Machine-learning estimates, not calculations

Compound	Space group	System	Method	Result
hafnia (HfO2)	Pca21, orthorhombic	substitutional Ti impurity at the Hf site neighboring an interstitial vanadium atom	surrogate DFT-HSE06	association energy (positive if bound) for EF = Ev + Eg/2 0.47 eV
4H-SiC	P63mc	Be on Si's site next to vanadium (V, which isn't a vacancy) on Si's site	estimated DFT-HSE06	association energy (positive if bound) for n-type limit, EF = Ec -0.84 eV
diamond cubic Si	Fd-3m	O on Si's site next to Pt on Si's site	ML-DFT-HSE06	association energy (positive if bound) for neutral defects 1.95 eV
h-boron nitride	-	Ga–vacancy complex (Ga_{B}–V_{B})	estimated DFT-HSE06	association energy (positive if bound) for Ga_{B}^{0} + V_{B}^{0} -> (Ga_{B}-V_{B})^{0} 2.2 eV
sapphire (aluminum oxide)	-	Li–Y complex (Li_{Al}–Y_{Al})	surrogate DFT-HSE06	association energy (positive if bound) for p-type limit, EF = Ev 0.43 eV
bixbyite indium(III) oxide	-	Y–vacancy complex (Y_{In}–V_{O})	ML-DFT-HSE06	association energy (positive if bound) for neutral defects -0.22 eV
monoclinic ZrO2	P21/c	Ba on Zr's site next to Zn on Zr's site	ML-predicted DFT-HSE06	association energy (positive if bound) for neutral defects 1.77 eV
aluminum nitride (AlN)	-	C–Mn complex (C_{N}–Mn_{Al})	estimated DFT-HSE06	association energy (positive if bound) for C_{N}^{0} + Mn_{Al}^{+} -> (C_{N}-Mn_{Al})^{+} 1.68 eV
gallium(III) arsenide (GaAs)	-	Mo–Cl complex (Mo_{Ga}–Cl_{i})	ML-estimated DFT-HSE06	association energy (positive if bound) for Mo_{Ga}^{+} + Cl_{i}^{-} -> (Mo_{Ga}-Cl_{i})^{0} 0.97 eV
tetragonal SrTiO3	I4/mcm	Mg on Ti's site next to Zr on Sr's site	ML-predicted DFT-HSE06	association energy (positive if bound) for Mg_{Ti}^{2-} + Zr_{Sr}^{+} -> (Mg_{Ti}-Zr_{Sr})^{-} 0.16 eV
ordered Hf0.5Zr0.5O2	Pc, monoclinic	B–F complex (B_{Hf}–F_{O}), an ordered alloy	ML-predicted DFT-HSE06	association energy (positive if bound) for n-type limit, EF = Ec 0.93 eV
gallium(III) nitride (GaN)	-	vacancy–Co complex (V_{Ga}–Co_{i})	ML-predicted DFT-HSE06	association energy (positive if bound) for V_{Ga}^{2-} + Co_{i}^{+} -> (V_{Ga}-Co_{i})^{-} 3.91 eV
alpha-SnO	P4/nmm	S on O's site next to interstitial Li	estimated DFT-HSE06	association energy (positive if bound) for p-type limit, EF = Ev 0.12 eV
monoclinic gallium(III) oxide	-	Na–N complex (Na_{Ga}–N_{i})	ML-DFT-HSE06	association energy (positive if bound) for Fermi level at the host's own trapped hole's level 1.02 eV